Estimated by a model fitted to DFT

1. baddeleyite-type HfO2, Sn atom occupying a Hf lattice site neighboring a Re atom occupying a Hf lattice site: ML-predicted HSE (remark: shallow levels aren't counted) ε(2+/+) − Ev 2.61 eV